These calculated values have been blurred a little, so none is exact.

If you need the E_b (positive if bound) for neutral defects for the N-Mg pair (NO–MgHf) in monoclinic hafnium dioxide, approximate HSE06 hybrid DFT gives 2.92 eV.
Our approximate HSE06 hybrid DFT estimate of the E_b (positive if bound) for n-type limit, E_F = E_c for the F-Ge pair (Fᵢ–Ge_Zr) in m-zirconium oxide (remark: Ge_Zr–F_i can rearrange into a lower defect; F_i can rearrange into a lower defect) is about -0.23 eV.
If you need the E_b (positive if bound) for n-type limit, E_F = E_c for the Ga-As pair (GaSi–AsSi) in zinc blende SiGe (F-43m, ordered mixed crystal) (remark: As_Si–Ga_Si(0) can rearrange into a lower defect), approximate HSE06 hybrid DFT gives 0.8 eV.
If you need the (+4/+2) charge transition level above the VBM for the vacancy-C pair (VO–CO) in alpha-quartz silicon(IV) oxide (P3₂21) (remark: the host may rearrange around C_O–v_O(+4); C_O–v_O(+4) may not be converged; C_O–v_O(+2) has rearranged away from the named sites; the host may rearrange around C_O–v_O(+2); a lower state of C_O–v_O(+2) may be missing; C_O–v_O(+2) may not be converged), approximate HSE06 hybrid DFT gives 0.3 eV.
In the case of Ga migration by the vacancy mechanism in C (Fd-3m, diamond-cubic, on C's site, paired with a vacancy of C, charge -2, unpaired electrons: 1) (remark: r2SCAN's barrier changed by -0.39 eV from the smaller supercell to the larger, so it may not be converged in the cell's size), the E_mig for 3D diffusion from approximate r2SCAN meta-GGA is 8.05 eV.
System: the O-Zn pair (Oᵢ–Zn_Si) in elemental silicon; functional: approximate r2SCAN meta-GGA; E_b (positive if bound) for (Zn_Si–Oᵢ)× from Zn_Si× + Oᵢ×: 0.55 eV.
If you need the ΔE_v (AlAs relative to GaAs) for the AlAs/GaAs(001) interface, approximate r2SCAN meta-GGA gives about -0.61 eV.
The approximate r²SCAN with HSE06 band edges value of the p-type Schottky barrier for largely disordered PtTi/a-HfO₂, with 4.5 O/nm² at the interface (remark: a learned potential made the glass; doubtful) is 4.21 eV.
[approximate r2SCAN meta-GGA] The dopant segregation energy (interface minus Ge bulk) for substitutional N on the Ge site at the GaAs/Ge(001) interface (areal density 1.55 × 10¹⁴ cm⁻²) is -0.4 eV.
The approximate HSE06 hybrid DFT value of the total energy with the impurity replacing Si in the first atomic layer of Si minus that with it at the main interface site for selenium occupying Ge or Si lattice sites at the interface of germanium on (001)-oriented silicon (areal density 1.69 × 10¹⁴ cm⁻²) is 0.04 eV.
What does approximate PBE0 give for the E_b (positive if bound) for (P_Si–v_O)• from P_Si• + v_O× of the vacancy-P pair (VO–PSi) in alpha-quartz silicon(IV) oxide (P3₂21)? about 0.4 eV.
